Estimates from a network trained on simulations for possibly hypothetical materials

- BaNbO3 (Pnma), neutral missing O atom (VO): ML-r2SCAN meta-GGA change of the net moment by a vacancy 0.008 μB
- Y7Rh3 (P63mc), neutral Y vacancy: ML-r2SCAN meta-GGA change of the net moment by a vacancy -0.408 μB
- Nb5Co2C3 (R3m), neutral missing Co atom (VCo): ML-r2SCAN meta-GGA change of the net moment by a vacancy 1.231 μB
- In4HgS2 (Cmcm), neutral missing S atom (VS): ML-r2SCAN meta-GGA change of the net moment by a vacancy -0.002 μB
- Cs3BiSe3 (P2_13), neutral missing Se atom (VSe): ML-r2SCAN meta-GGA change of the net moment by a vacancy 0.001 μB
- CsAlTl (Pnma), neutral missing Cs atom (VCs): ML-r2SCAN meta-GGA change of the net moment by a vacancy 0.009 μB
- Y4CN2 (C2/m), neutral missing N atom (VN): ML-r2SCAN meta-GGA change of the net moment by a vacancy 0.000 μB
- Ge2TiV3Ga8 (R-3m), neutral missing Ga atom (Va_Ga): ML-r2SCAN meta-GGA change of the net moment by a vacancy 0.011 μB
- RuIrO3 (P3m1), neutral missing O atom (VO): ML-r2SCAN meta-GGA change of the net moment by a vacancy 0.006 μB
- NdDyTaNbTe8 (I4mm), neutral missing Te atom (VTe): ML-r2SCAN meta-GGA (remark: 4f moments left out) change of the net moment by a vacancy 0.001 μB
- Ag2GaBSe4 (P2_1/c), neutral missing Ag atom (VAg): ML-r2SCAN+rVV10 change of the net moment by a vacancy 0.000 μB
- Ca3LaCdPO11 (P21), neutral La vacancy: ML-r2SCAN+rVV10 change of the net moment by a vacancy 0.981 μB
- Pr5Si3N8 (R-3m), neutral missing N atom (VN): ML-r2SCAN meta-GGA (remark: 4f moments left out) change of the net moment by a vacancy 0.003 μB
- MgCu4O5 (Cmc2_1), neutral missing O atom (VO): ML-r2SCAN meta-GGA change of the net moment by a vacancy 0.007 μB
- Sc4As4Se (C2/m), neutral missing Se atom (VSe): ML-r2SCAN+rVV10 change of the net moment by a vacancy 0.005 μB
- Sr2CuReO6 (I4/m), neutral O vacancy: ML-r2SCAN meta-GGA change of the net moment by a vacancy 0.094 μB
- ZnAl2GeN4 (I-42m), neutral missing N atom (VN): ML-r2SCAN meta-GGA change of the net moment by a vacancy 1.012 μB
- ThPdTe (P-62m), neutral missing Th atom (VTh): ML-r2SCAN meta-GGA change of the net moment by a vacancy 0.000 μB
- Li18Zn11Sn9SbHSe39 (P1), neutral missing Zn atom (VZn): ML-r2SCAN meta-GGA change of the net moment by a vacancy 0.000 μB
- PdPtMn2 (P4/mmm), neutral missing Pd atom (VPd): ML-r2SCAN meta-GGA change of the net moment by a vacancy 0.065 μB
- Ho2TeSe2 (Immm), neutral missing Se atom (VSe): ML-r2SCAN meta-GGA (remark: 4f moments left out) change of the net moment by a vacancy 0.004 μB
- MgTiN2 (R-3m), neutral missing N atom (VN): ML-r2SCAN meta-GGA change of the net moment by a vacancy 0.003 μB
- Th5BN4 (I4cm), neutral N vacancy: ML-r2SCAN meta-GGA change of the net moment by a vacancy 0.000 μB
- Zn4In6Ag2TeSe11 (P-3m1), neutral missing Se atom (VSe): ML-r2SCAN meta-GGA change of the net moment by a vacancy 0.002 μB
- Al4SiC2 (P6_3/mmc), neutral missing C atom (VC): ML-r2SCAN meta-GGA change of the net moment by a vacancy -0.002 μB
- ordered SnSe0.5S0.5 (P2_1/m), neutral missing S atom (VS): ML-r2SCAN+rVV10 change of the net moment by a vacancy 0.001 μB
- Sc3Ni2Si4 (Pnma), neutral missing Sc atom (VSc): ML-r2SCAN meta-GGA change of the net moment by a vacancy 0.002 μB
- Y2W2O7 (C2), neutral missing O atom (VO): ML-r2SCAN meta-GGA change of the net moment by a vacancy 0.005 μB
- Y3Al3N (Fd-3m), neutral missing N atom (VN): ML-r2SCAN meta-GGA change of the net moment by a vacancy -0.001 μB
- AsYSe3 (P2_1/m), neutral missing Se atom (VSe): ML-r2SCAN meta-GGA change of the net moment by a vacancy 0.002 μB
- AlLa2O6 (P42/mnm), neutral O vacancy: ML-r2SCAN meta-GGA change of the net moment by a vacancy -0.176 μB
- Be5P2Se2 (P-4m2), neutral missing Be atom (VBe): ML-r2SCAN+rVV10 change of the net moment by a vacancy -0.002 μB